Machine-learning estimates, not calculations

1. bixbyite In2O3 (space group Ia-3), Ta on In's site next to interstitial F: estimated HSE06 (remark: shallow levels aren't counted) transition level above valence band (+2/+1) 0.31 eV
2. monoclinic ZrO2 (space group P21/c), B on Zr's site next to Nb on Zr's site: ML-HSE06 (remark: shallow levels aren't counted) transition level above valence band (+2/+1) 0.57 eV
3. 3C-SiC (space group F-43m, no. 216), vacancy-mediated yttrium diffusion on the silicon sublattice, charge state +1: estimated r2SCAN migration barrier 5.46 eV
4. CuAu-I ordered In0.5Ga0.5As, complex of nickel replacing indium and a gallium monovacancy, an ordered alloy: surrogate HSE06 binding energy (positive if they attract) (Ni_In(0) + v_Ga(-1) → Ni_In–v_Ga(-1)) 0.34 eV
5. zinc blende GaAs (space group F-43m, no. 216), complex of oxygen replacing arsenic and oxygen replacing arsenic: ML-HSE06 binding energy (positive if they attract) (O_As(+1) + O_As(+1) → O_As–O_As(+2)) 0.16 eV
6. quartz (SiO2) (space group P3221, no. 154), complex of magnesium replacing silicon and a copper interstitial: ML-predicted HSE06 (remark: shallow levels aren't counted) transition level above valence band (+1/0) 2.43 eV
7. wurtzite GaN, complex of magnesium replacing gallium and yttrium replacing gallium: ML-HSE06 (remark: shallow levels aren't counted) transition level above valence band (0/-1) 0.21 eV
8. HfZrO4 (space group Pc), In on Hf's site next to a vacancy of O, an ordered alloy: ML-HSE06 (remark: shallow levels aren't counted) transition level above valence band (-2/-3) 5.24 eV
9. beta-Ga2O3, complex of nitrogen replacing oxygen and a copper interstitial: ML-estimated HSE06 binding energy (positive if they attract) (Fermi level at the host's own trapped hole's level) -2.59 eV
10. GaP (space group F-43m), As migration by the vacancy mechanism, zinc-blende, on P's site, paired with a vacancy of P, charge -1: estimated r2SCAN migration barrier 2.75 eV
11. tetragonal rutile SnO2, complex of germanium replacing tin and tantalum replacing tin: surrogate HSE06 binding energy (positive if they attract) (Fermi level at mid-gap) 0.07 eV
12. fluorite-type CoSi2 (space group Fm-3m, no. 225), vacancy-mediated indium diffusion on the silicon sublattice: ML-r2SCAN migration barrier 2.46 eV
13. diamond-cubic C (space group Fd-3m, no. 227), vacancy-mediated bismuth diffusion on the carbon sublattice, charge state -2: ML-r2SCAN migration barrier 9.54 eV
14. ZnSe (space group F-43m), In migration by the interstitial mechanism, zinc-blende, charge +3: surrogate HSE06 migration barrier 1.34 eV
15. sinoite (Si2N2O), complex of carbon replacing nitrogen and tin replacing silicon: estimated HSE06 (remark: shallow levels aren't counted) transition level above valence band (+1/0) 0.39 eV
16. sapphire (Al2O3), complex of carbon replacing oxygen and iron replacing aluminum: estimated HSE06 binding energy (positive if they attract) (C_O(+6) + Fe_Al(0) → C_O–Fe_Al(+6)) 0.63 eV
17. monoclinic HfO2 (space group P21/c, no. 14), complex of calcium replacing hafnium and calcium replacing hafnium: ML-predicted HSE06 binding energy (positive if they attract) (Fermi level at the host's own trapped hole's level) 0.81 eV
18. tetragonal SnO (space group P4/nmm, no. 129), interstitial zirconium (Zr_i) diffusion, charge state +4: ML-estimated r2SCAN migration barrier 1.24 eV
19. 2H-MoS2 (space group P63/mmc, no. 194), complex of bromine replacing sulfur and fluorine replacing sulfur: estimated HSE06 binding energy (positive if they attract) (Br_S(+1) + F_S(+1) → Br_S–F_S(+2)) -0.25 eV
20. w-AlN, complex of lithium replacing aluminum and a nickel interstitial: surrogate HSE06 binding energy (positive if they attract) (Li_Al(-2) + Ni_i(0) → Li_Al–Ni_i(-2)) 0.7 eV
21. diamond-cubic Si (space group Fd-3m, no. 227), vacancy-mediated beryllium diffusion on the silicon sublattice, charge state -1: surrogate r2SCAN migration barrier 1.73 eV
22. wurtzite BeO (space group P63mc, no. 186), complex of phosphorus replacing beryllium and a nitrogen interstitial: ML-HSE06 (remark: shallow levels aren't counted) transition level above valence band (+2/0) 3.81 eV
23. A-La2O3, complex of gallium replacing lanthanum and an oxygen monovacancy: ML-estimated HSE06 (remark: shallow levels aren't counted) transition level above valence band (+1/0) 3.86 eV
24. β-Si3N4 (space group P63/m), Ca on Si's site next to interstitial vanadium (V, which isn't a vacancy): ML-predicted HSE06 binding energy (positive if they attract) (Ca_Si(-2) + vanadium_i(+1) → Ca_Si–vanadium_i(-1)) 1.97 eV
25. zinc blende GaSb, complex of carbon replacing antimony and a gallium-on-antimony antisite: ML-predicted HSE06 (remark: shallow levels aren't counted) transition level above valence band (-2/-3) 0.46 eV
26. InGaZnO4 (space group P2/m), Mg on In's site next to Sn on In's site, an ordered alloy: ML-HSE06 binding energy (positive if they attract) (Mg_In(-1) + Sn_In(+1) → Mg_In–Sn_In(0)) 0.36 eV
27. HfSiO4 (space group I41/amd, no. 141), complex of gallium replacing hafnium and lanthanum replacing hafnium: ML-HSE06 binding energy (positive if they attract) (Ga_Hf(-3) + La_Hf(-1) → Ga_Hf–La_Hf(-4)) -0.78 eV
28. diamond-cubic Ge, complex of a beryllium substitutional and a nitrogen substitutional: ML-predicted HSE06 binding energy (positive if they attract) (Fermi level at the valence band's top) 1.03 eV
29. tetragonal GeO2, complex of fluorine replacing oxygen and a lithium interstitial: surrogate HSE06 binding energy (positive if they attract) (Fermi level at the conduction band's bottom) -0.14 eV
30. orthorhombic YF3 (space group Pnma, no. 62), interstitial niobium (Nb_i) diffusion, charge state +5: estimated r2SCAN migration barrier 2.46 eV
31. fluorite CaF2, complex of magnesium replacing calcium and nitrogen replacing fluorine: surrogate HSE06 (remark: shallow levels aren't counted) transition level below conduction band (+2/+1) 7.08 eV
32. 2H-WS2 (space group P63/mmc, no. 194), complex of gallium replacing tungsten and rhenium replacing tungsten: estimated HSE06 (remark: shallow levels aren't counted) transition level above valence band (-1/-2) 0.67 eV